## rubidium zinc fluoride Rb$_3$Zn$_2$F$_7$ [I4/mmm]
ML-DFT-r2SCAN results
energy separation ΔE to the next valence band: 0.00 eV

## Sr2Pt3AgIn4 [P-4m2]
ML-DFT-r2SCAN results
bulk modulus: 79 GPa

## P213 PtAl(111) on Fm-3m HfN(100), fit 2
ML-r2SCAN+rVV10 results
junction contact potential: 2.6 eV

## dysprosium tantalum boride DyTaB$_4$ [P6/mmm]
ML-DFT-r2SCAN results
Im ε$_{inter}$ at ħω = 1.25 eV: 28

## Y-Ru compound YRu$_2$ [P6/mmm]
ML-DFT-r2SCAN results
localized surface plasmon resonance quality factor −ε$_1$/ε$_2$ at 633 nm: 0.1

## VRu6Si5 [Cmmm]
ML-DFT-r2SCAN results
Im ε$_{inter}$ at ħω = 1.5 eV: 19

## BaAgAl2 [Ama2]
ML-DFT-r2SCAN results
optical absorption per unit volume of a small spherical particle in water between 700 and 1350 nm: 7.2 μm²/μm³

## NaGdMgCl6 [C2]
ML-r2SCAN+rVV10 shifted to the HSE06 gap results
birefringence Δn at 589 nm: 0.024

## potassium rubidium niobium oxide K$_2$RbNb$_3$O$_9$ [P2$_1$/c], evaluated at temperature T = 300 K
ML-DFT-r2SCAN results
κ$_{ph}$ ∥ c: 1.4 W m⁻¹ K⁻¹

## WSe2 [R3m], Ba on W's site
ML-r2SCAN+rVV10 with HSE06 band edges results
remark: further charges may be stable
transition level ε(0/1-) measured down from the CBM: 1.1 eV

## vanadium telluride V$_3$Te$_4$ [R$\bar{3}$m]
ML-r2SCAN+rVV10 results
Im ε$_{inter}$ at ħω = 1.5 eV: 9

## C$_{11}$H$_{10}$AuF$_4$N [P$\bar{1}$]
ML-r2SCAN+rVV10 shifted to the HSE06 gap results
static refractive index n(0): 1.7

## Hf$_2$Cr$_3$C$_2$SN$_2$ [R3m]
ML-DFT-r2SCAN results
reflectivity at 633 nm: 47 %

## La-Sc-Al compound LaScAl [P4/nmm]
ML-DFT-r2SCAN results
C$_{11}$: 77 GPa

## Tl3InS2 [P3m1]
ML-r2SCAN+rVV10 results
resistivity scaling figure of merit ρλ for the best axis: 74 ×10⁻¹⁶ Ω m²

## Gd$_3$Zn$_4$Cd$_2$O$_3$F$_{15}$ [P2$_1$/m]
ML-DFT-r2SCAN results
bulk modulus: 106 GPa

## Ba$_2$NaLiTi$_5$O$_{15}$ [Fmmm]
ML-DFT-r2SCAN results
conduction-band Fröhlich electron–phonon coupling constant: 3.4

## C$_{16}$H$_{14}$O$_2$Se [P$\bar{1}$]
ML-r2SCAN+rVV10 shifted to the HSE06 gap results
birefringence Δn at 589 nm: 0.3

## Ca-Ni-Cu-Sn compound CaNiCuSn$_2$ [Pmm2]
ML-DFT-r2SCAN results
calculated density: 6.5 g cm⁻³

## Sc$_4$GeSb$_2$P [P2/m]
ML-r2SCAN+rVV10 results
Im ε$_{inter}$ at ħω = 0.5 eV: 22

## cadmium zinc telluride CdZnTe$_2$ [P$\bar{4}$m2], point defect Ag$_{\mathrm{Cd}}$
ML-DFT-HSE06 results
remark: further charges may be stable
transition level ε(0/1-) measured down from the CBM: 1.7 eV

## Nb-Zn-Ga compound NbZnGa [Amm2]
ML-DFT-r2SCAN results
Young's modulus (Y): 254 GPa

## Mo-Al compound MoAl [Cmcm]
ML-DFT-r2SCAN results
Im ε$_{inter}$ at ħω = 0.5 eV: 28

## ZrCd$_8$Sn$_3$Si$_4$P$_{16}$ [I$\bar{4}$]
ML-r2SCANh results
calculated density: 4.4 g cm⁻³